Estimated by a model fitted to DFT

Formula; Symmetry; Case; Method; Remark; Result
ZrO2; P42/nmc; Si migration by the interstitial mechanism, tetragonal, charge +2; ML-predicted HSE06 hybrid DFT; -; migration barrier 1.82 eV
rutile GeO2; P42/mnm; Ba on Ge's site next to a vacancy of Ge; estimated HSE06 hybrid DFT; shallow levels aren't counted; transition level above valence band (-1/-2) 1.93 eV
4H-silicon carbide; No. 186; Na at an interstitial site complexed with substitutional S on the Si site; ML-HSE06 hybrid DFT; shallow levels aren't counted; transition level above valence band (+3/+2) 1.12 eV
monoclinic HZO; No. 7; substitutional Ca on the Zr site complexed with substitutional Ca on the Zr site, modeled as an ordered alloy; surrogate HSE06 hybrid DFT; -; binding energy (positive if they attract) (between neutral defects) 0.69 eV
anatase titanium dioxide; -; Co at an interstitial site complexed with substitutional Ge on the Ti site; surrogate HSE06 hybrid DFT; -; binding energy (positive if they attract) (Ge_Ti(0) + Co_i(+2) → Ge_Ti–Co_i(+2)) 0.09 eV
alpha-Al2O3; R-3c; I on O's site next to Mg on Al's site; ML-estimated HSE06 hybrid DFT; -; binding energy (positive if they attract) (I_O(+1) + Mg_Al(0) → I_O–Mg_Al(+1)) 1.53 eV
wurtzite GaN; P63mc; Re on Ga's site next to Si on Ga's site; surrogate HSE06 hybrid DFT; -; binding energy (positive if they attract) (Re_Ga(0) + Si_Ga(+1) → Re_Ga–Si_Ga(+1)) 0.1 eV
monoclinic hafnium oxide; -; Cr at an interstitial site complexed with substitutional Lu on the Hf site; surrogate HSE06 hybrid DFT; -; binding energy (positive if they attract) (Lu_Hf(-1) + Cr_i(+4) → Lu_Hf–Cr_i(+3)) 1.19 eV
cubic Sc2O3; Ia-3; vacancy of Sc next to interstitial Ni; ML-HSE06 hybrid DFT; shallow levels aren't counted; transition level above valence band (0/-1) 1.87 eV
diamond-cubic germanium; -; C at an interstitial site complexed with substitutional In; ML-predicted HSE06 hybrid DFT; shallow levels aren't counted; transition level above valence band (0/-1) 0.46 eV
WSe2; P63/mmc; H migration by the interstitial mechanism, bulk 2H, charge -1; surrogate r2SCAN meta-GGA; -; migration barrier 1.2 eV
CdTe; F-43m; N migration by the vacancy mechanism, zinc-blende, on Te's site, paired with a vacancy of Te, charge +1; ML-HSE06 hybrid DFT; -; migration barrier 1.52 eV
diamond cubic silicon; No. 227; Ni at an interstitial site complexed with Ni at an interstitial site; estimated HSE06 hybrid DFT; -; binding energy (positive if they attract) (Ni_i(0) + Ni_i(0) → Ni_i–Ni_i(0)) 0.12 eV
tetragonal hafnium silicate; No. 141; substitutional Se on the O site complexed with substitutional Ge on the Hf site; estimated HSE06 hybrid DFT; shallow levels aren't counted; transition level below conduction band (+2/+1) 5.71 eV
C-type yttrium oxide; -; Cl at an interstitial site complexed with substitutional As on the O site; ML-predicted HSE06 hybrid DFT; shallow levels aren't counted; transition level above valence band (+3/+2) 1.48 eV
2H-MoS2; P63/mmc; Be on Mo's site next to a vacancy of Mo; ML-HSE06 hybrid DFT; -; binding energy (positive if they attract) (Be_Mo(0) + v_Mo(0) → Be_Mo–v_Mo(0)) 1.84 eV
hexagonal boron nitride; -; substitutional Sr on the B site complexed with substitutional Ga on the B site; ML-estimated HSE06 hybrid DFT; shallow levels aren't counted; transition level above valence band (0/-1) 2.51 eV
wurtzite zinc oxide; No. 186; substitutional Cu on the Zn site complexed with substitutional Ag on the Zn site; surrogate HSE06 hybrid DFT; shallow levels aren't counted; transition level above valence band (0/-1) 1.21 eV
monoclinic gallium oxide; -; vanadium at an interstitial site complexed with Cr at an interstitial site; ML-predicted HSE06 hybrid DFT; -; binding energy (positive if they attract) (between neutral defects) 0.85 eV
BAs; F-43m; Zr migration by the vacancy mechanism, zinc-blende, on B's site, paired with a vacancy of B, charge +1; ML-r2SCAN meta-GGA; -; migration barrier 4.04 eV
hexagonal lanthanum oxide; -; substitutional Li on the La site complexed with substitutional B on the La site; surrogate HSE06 hybrid DFT; shallow levels aren't counted; transition level above valence band (+1/0) 0.92 eV
Si2N2O; Cmc21; Al on Si's site next to interstitial F; ML-HSE06 hybrid DFT; -; binding energy (positive if they attract) (Al_Si(0) + F_i(+1) → Al_Si–F_i(+1)) 0.79 eV
bixbyite indium oxide; No. 206; Ni at an interstitial site complexed with substitutional Na on the In site; ML-HSE06 hybrid DFT; -; binding energy (positive if they attract) (Na_In(-2) + Ni_i(+2) → Na_In–Ni_i(0)) 2.66 eV
cubic zinc sulfide; No. 216; migration of the W_Zn–V_Zn pair, zinc-blende, q=+2; estimated HSE06 hybrid DFT; -; migration barrier 2.1 eV
cubic cobalt disilicide; No. 225; migration of the As_Si–V_Si pair, fluorite-type; surrogate r2SCAN meta-GGA; -; migration barrier 1.95 eV
cubic magnesium oxide; No. 225; migration of the Y_Mg–V_Mg pair, rock-salt, q=-1; surrogate HSE06 hybrid DFT; -; migration barrier 2.9 eV
β-silicon nitride; -; vacancy on the Si sublattice complexed with substitutional Sn on the Si site; ML-HSE06 hybrid DFT; -; binding energy (positive if they attract) (between neutral defects) 0.92 eV
α-quartz silica; -; substitutional B on the Si site complexed with substitutional Ag on the Si site; ML-HSE06 hybrid DFT; -; binding energy (positive if they attract) (Fermi level at the conduction band's bottom) -1.73 eV
CuAu-type InGaAs2; -; substitutional Sn on the In site complexed with substitutional Sb on the In site, modeled as an ordered alloy; ML-HSE06 hybrid DFT; -; binding energy (positive if they attract) (Sb_In(+2) + Sn_In(+1) → Sb_In–Sn_In(+3)) -0.56 eV
rutile tin dioxide; -; F at an interstitial site complexed with Cl at an interstitial site; estimated HSE06 hybrid DFT; shallow levels aren't counted; transition level above valence band (+2/+1) 0.18 eV
zinc-blende SiGe; F-43m; Fe on Si's site next to a vacancy of Ge, an ordered alloy; estimated HSE06 hybrid DFT; -; binding energy (positive if they attract) (Fe_Si(0) + v_Ge(-2) → Fe_Si–v_Ge(-2)) 1.7 eV